Source of all values: a machine-learned model estimating the named method's output, not calculations or measurements. Some random noise has been added.

With estimated HSE06, the interstitial trapping energy (energy before capture minus energy after, neutral charge states throughout) for a single Cr interstitial added to the Sb3V complex in Ge is about 2.0 eV.
With the estimated HSE06 functional, the pair stabilization energy (energy saved by combining two neutral defects into a neutral complex) for the nearest-neighbour configuration of an extra Cu atom between lattice sites and the H interstitial in 4H-SiC works out to 1.4 eV.
Modelling an interface between Pt (fcc) and Si(111) containing the Sc_i defect (remark: an idealized interface) with estimated r2SCAN, one finds that the dopant segregation energy is -3.6 eV.
Checked the estimated HSE06 neutral-pair binding energy (positive when the pair is more stable than its separate neutral parts) for a defect pair in SiGe with the As_Si substitutional defect next to Ag at a site normally held by Si and got 0.8 eV.
In the case of the first-neighbour pair formed by Cd on the Ge sublattice and one Sc atom in an interstitial position in SiGe, ordered as zinc blende (the real alloy is random) (remark: all defects neutral), the pair binding energy from estimated HSE06 is 2.2 eV.
This section concerns Cu(001) on V-ended 211 MAX-type V2AlC(0001) with 0.88 ML of F where the two meet (remark: this method has passed no lab check, and failed one on pairs that react), whose relaxed interfacial work of separation in estimated r2SCAN+rVV10 is about 0.52 J/m².
The estimated HSE06 functional places the binding energy (cost of moving the two defects far apart, all species neutral) for Ag at an interstitial site adjacent to substitutional W on the Al site in α-Al2O3 at about 0.5 eV.
Modelling a vacant site bordered by four B in substitutional positions in Ge (Fd-3m) after capturing one Pd atom in an interstitial position with estimated HSE06, one finds that the neutral-interstitial binding energy is 2.4 eV.
Modelling the defect in Si made by adding an interstitial Pt atom to the vacancy-centred AlV cluster (remark: all defects neutral) with estimated HSE06, one finds that the binding energy of the added interstitial is 4.1 eV.
For SiGe containing the Ge vacancy and a single Zr atom replacing Ge as nearest neighbours, the pairing energy (isolated neutral defects minus neutral pair, positive if bound) expected from estimated HSE06 is about 2.87 eV.
What does estimated HSE06 give for the pairing energy (isolated neutral defects minus neutral pair, positive if bound) of Mg on the W sublattice as a nearest neighbour of a single S vacancy in monolayer WS2? about 1.7 eV.
Estimated HSE06 binding energy (cost of moving the two defects far apart, all species neutral) for the 1NN complex of Zr substituting for Si with the Ti_i defect in orthorhombic Si2N2O: 1.1 eV.
The entry for the S-on-Si substitution at the interface between Pt2Sn3 and Si(111) (remark: an idealized interface) records the estimated r2SCAN interfacial segregation energy as about -1.40 eV.
Next is an extra Ta atom between lattice sites at the junction of WSi2 and Ge(001) (remark: an idealized interface), where estimated r2SCAN puts the segregation energy (final minus initial energy as the dopant leaves the semiconductor interior for the best interface site) at about -3.5 eV.
For a complex of F occupying one S site and one Ba atom in place of a host W atom at nearest-neighbour separation in bulk 2H-WS2, the pair binding energy (neutral charge states, negative if unbound) at the estimated HSE06 level of theory is 3.26 eV.
Next is N at an interstitial site at the junction of Rh (fcc) and SiGe(001) (remark: an idealized interface), where estimated r2SCAN puts the best-site segregation energy (interface minus semiconductor interior) at -1.3 eV.
